Values estimated by a neural network for known or invented materials.

La2Au4Zn3Be (#115) | ML-r2SCAN meta-GGA | crystal binding energy relative to isolated atoms: 3.5 eV atom⁻¹